These calculated values have been blurred a little, so none is exact.

With approximate HSE06, the transition level above valence band (+2/+1) for a pair made of a native oxygen interstitial and a native oxygen interstitial in bixbyite In₂O₃ is 0.47 eV.
The approximate r2SCAN functional places the transition level above valence band (0/-4) for a pair made of oxygen-site fluorine and silicon-site phosphorus in hafnon (HfSiO₄) at 5.4 eV.
For a system consisting of a pair made of an oxygen vacancy and a titanium vacancy in anatase TiO₂ (#141) (remark: the host may rearrange around v_O–v_Ti(+2); a lower state of v_O–v_Ti(+2) may be missing; the host may rearrange around v_O–v_Ti(+1)), the approximate HSE06 transition level above valence band (+2/+1) is 0.97 eV.
Approximate r2SCAN predicts the transition level above valence band (-1/-2) for a pair made of silicon-site vanadium and hydrogen in an interstitial position in 4H-SiC to be about 2.52 eV.
For the transition level above valence band (0/-1) of a pair made of silicon-site titanium and a silicon vacancy in β-Si₃N₄ (remark: Ti_Si–v_Si(0) can rearrange into a lower defect; the host may rearrange around Ti_Si–v_Si(0); the host may rearrange around Ti_Si–v_Si(-1); Ti_Si–v_Si can rearrange into a lower defect), approximate PBE0 yields 1.7 eV.
In the case of hafnium-site aluminum in ferroelectric orthorhombic HfO₂, the transition level above valence band (0/-1) from approximate PBE0 is about 1.7 eV.
The predicted transition level above valence band (+1/0) for a pair made of aluminum-site lanthanum and aluminum-site zinc in corundum (Al₂O₃), using approximate HSE06, is 0.64 eV.
Method: approximate PBE0; property: transition level above valence band (+2/+1); structure: Ge on Zr's site next to Ti on Zr's site in monoclinic ZrO2 (P21/c) (remark: the host may rearrange around Ge_Zr–Ti_Zr(+2)); value: 0.8 eV.
